# A fitted model's guesses for materials that may not exist (not calculations)

Compound  Space group  Functional  Elastic constant C12 [GPa]
tetragonal W₂MnRh₉  P4/mmm, No. 123  ML-DFT-r2SCAN  196